Machine-learning estimates for real and hypothetical materials (not simulated directly).

[ML-DFT-r2SCAN] Cu3 Ga11 Mg22 Sr3 in C2/m: imaginary part of the interband dielectric function at 0.5 eV = 114
[ML-DFT-r2SCAN] Co4 Ga3 Mg1 Ni8 in Pmma: net magnetic moment μ = 0.603 μB/atom
[ML-DFT-r2SCAN] Ag1 La2 Pt4 Sr3 in P-4m2: largest principal value of ωp = 3.29 eV
[ML-DFT-r2SCAN] Y3Rh3InMn2 in Cmcm: imaginary part of the interband dielectric function at 0.5 eV = 70
[ML-DFT-r2SCAN] Ca1 Ga2 In2 in I4/mmm: CIELAB lightness L* = 83.3
[ML-DFT-r2SCAN] Ag1 Al1 Pt4 Y2 in P-3m1: best-axis ρλ = 14.2 ×10⁻¹⁶ Ω m²
[ML-r2SCAN+rVV10] CdP2(100) [Pna21]/SrZrO3(010) [Pnma] interface: interface dipole = 0.79 eV
[ML-DFT-r2SCAN] Ba1 La1 Mn4 P4 Zn1 in P63/mmc (remark: probably metallic, and in good metals electrons carry most of the heat): theoretical minimum κL = 0.819 W m⁻¹ K⁻¹
[ML-r2SCAN+rVV10 shifted to the HSE06 gap] C21H13BF2N2S in P-1: long-wavelength birefringence = 0.89
[ML-DFT-r2SCAN] Co1 Rb1 Ta1 in P63/mmc: largest principal value of ωp = 3.31 eV
[ML-DFT-r2SCAN] Ca10 P12 Ru5 Sc3 Y6 in Pm: imaginary part of the interband dielectric function at 0.75 eV = 12.9
[ML-DFT-r2SCAN] Cu2 Fe12 Ni15 Sr1 Zr4 in P1: mean ε2 over 800–2500 nm (interband only, no Drude term) = 45.6
[ML-DFT-r2SCAN] Pt8 Zr1 in I4/mmm: plasmonic quality factor −ε1/ε2 at 633 nm = 0.28
[ML-r2SCAN+rVV10] Ba2 In1 Sb1 Se5 in Cmc21: me* along c = 0.34 mₑ
[ML-DFT-r2SCAN] BaCu10Si4 in C2/m: characteristic Debye temperature Θ = 378 K
[ML-r2SCAN+rVV10] Mo2B(101) [I4/mcm]/Pt3Ge2(001) [Pnma] interface: work function of Mo2B minus that of Pt3Ge2 = -0.96 eV
[ML-DFT-r2SCAN] Ag21 Ca33 Pt7 Rh2 in Pm: electronic DOS g(EF) = 0.440 per eV per atom
[ML-r2SCAN+U] Ba3 Co5 F34 Mg3 Y4 in P-1, at 300 K: lattice heat conductivity = 1.51 W m⁻¹ K⁻¹
[ML-DFT-r2SCAN] YCuMgS3 in P21/m: vibrational contribution to the free energy at 100 K = 33.7 meV per atom
[ML-r2SCAN+rVV10] Al7 As1 Ba4 Hf1 S23 Zr4 in P1, neutral sulfur vacancy: change in net magnetic moment per vacancy = -0.001 Bohr magnetons
[ML-r2SCAN+rVV10 with HSE06 band edges] AuZn(100) [Pm-3m] on a NdOBr(001) [P4/nmm] substrate (remark: this method failed a lab check; 4f levels left out): EF − Ev at the interface = 3.92 eV
[ML-DFT-HSE06] DyYS3 in P21/m, (001) surface, from the bulk band edges (remark: 4f levels left out): EA = 4.15 eV
[ML-DFT-r2SCAN] Ti3NbMn in C2/m: estimated Eg (with SOC) = 0.00 eV
[ML-HSE06 with spin–orbit coupling] ZnSe/In0.9375Al0.0625As interface on a (001) Ge substrate: estimated band gap Eg of In0.9375Al0.0625As = 0.540 eV
[ML-r2SCAN+rVV10 with HSE06 band edges] Fm-3m ZrO2(111) on R-3m CuInO2(01-12): conduction band offset of ZrO2 with respect to CuInO2 = 1.25 eV
[ML-r2SCAN shifted to the HSE06 gap] Sb2 Se4 Zn1 in Fd-3m: photon energy hν at the 10 per micron onset of direct absorption = 1.95 eV
[ML-r2SCAN+rVV10] F6 Fr2 Rb1 Y1 in Fm-3m: energy separation to the next conduction band = 1.57 eV
[ML-DFT-HSE06] Ba2 O18 Ru7 in P-1: estimated Eg^dir = 1.19 eV
[ML-DFT-r2SCAN] SrZrGe3O9 in P-6c2: wavenumber of the most intense infrared band = 718 cm-1
[ML-r2SCAN+U] AlBO3 in P21/c: volume per atom = 8.19 Å³/atom
[ML-DFT-r2SCAN] Mg6CdCaO8 in P4/mmm: estimated dE_g/d ln V = -3.88 eV
[ML-DFT-r2SCAN] Ba1 Pd3 Y4 in Pmm2: mean sound velocity vm = 1.95 km s⁻¹